Approximate values from a learned model for known or invented materials (not simulated directly)

[ML-r²SCAN+rVV10, from the Fermi surface] CeHf7HgTe28Mo7 (space group Pmn2_1): direction-averaged plasma frequency = 0.91 eV
[ML-r2SCAN meta-GGA] FeRh5Ir2 (space group I4/mmm): Drude plasma energy ħΩ_p = 4.83 eV
[ML-r2SCAN meta-GGA] Ca3Au4Ge4 (space group Immm): Drude plasma energy ħΩ_p = 4.15 eV
[ML-r²SCAN+rVV10] C18H12DyS12 (space group P-1): Drude plasma energy ħΩ_p = 0.64 eV
[ML-r2SCAN meta-GGA] YPt9In2 (space group Amm2): Drude plasma energy ħΩ_p = 3.68 eV
[ML-r2SCAN meta-GGA] Cr3VTe8 (space group C2): Drude plasma energy ħΩ_p = 2.22 eV
[ML-r2SCAN meta-GGA] HfPt4Ag (space group F-43m): Drude plasma energy ħΩ_p = 4.55 eV
[ML-r²SCAN+rVV10, from the Fermi surface] MgPdAl (space group Imma): direction-averaged plasma frequency = 5.44 eV
[ML-r2SCAN meta-GGA] YCu9In2 (space group R-3m): Drude plasma energy ħΩ_p = 4.60 eV
[ML-r2SCAN meta-GGA] Zr3Au2Sn3 (space group P21/m): Drude plasma energy ħΩ_p = 2.61 eV
[ML-r2SCAN meta-GGA] CaC6In6 (space group Immm): Drude plasma energy ħΩ_p = 3.94 eV
[ML-r2SCAN meta-GGA] ZrNb2B6 (space group P6/mmm): Drude plasma energy ħΩ_p = 7.22 eV
[ML-r2SCAN meta-GGA] Hf3RhP (space group Cmcm): Drude plasma energy ħΩ_p = 3.13 eV
[ML-r2SCAN meta-GGA] FeRh2IrO8 (space group Cmmm): Drude plasma energy ħΩ_p = 1.71 eV
[ML-r2SCAN meta-GGA] Sr7Th2Co7Pd35S14 (space group P2/m): Drude plasma energy ħΩ_p = 1.62 eV
[ML-r²SCAN+rVV10, from the Fermi surface] TmTaSe3 (space group P6_3/mmc): direction-averaged plasma frequency = 1.35 eV